Estimates, from a fitted model

For each compound: ML-estimated volume per atom V₀ [Å³]; ML-estimated α_L [10⁻⁶/K]; ML-estimated coefficient of thermal conductivity [W/(m K)]
Sr₄NaGa₂B₈Cl₃S₁₈, 20.8 16.1 1.32
P-6 Co3Dy2Cu9As7, 14.86 16.2 4.22
La₂Ge₃N₂, 19.13 11.8 8.8
Na₃TeAsO₁₅, 15.90 26.6 1.43
C₃Cs₃F₅O₉Sr₄, 17.01 21.9 0.96
KMgB₃O₆, 11.37 16.1 3.27
Y2FGe2, 19.93 14.4 10.2
K₃AlO₃, 17.46 20.9 1.71
SrZrAs₂O₈, 14.55 7.1 2.90
LaAu₆F₂₀, 16.05 20.3 1.23
NaCo₂Te₂H₃O₈, 12.00 19.1 1.26
SPdOsO₆ (P3̄1c, #163), 12.90 10.8 6.7
HO₁₀Cl₅, 15.99 40.1 1.99
K₃PrC₆N₆, 21.6 24.1 2.03
CuEr(ReO₄)₂, 12.58 8.9 2.24
Sr₂RhPbO₆ (P2₁/c, #14), 13.43 10.0 1.95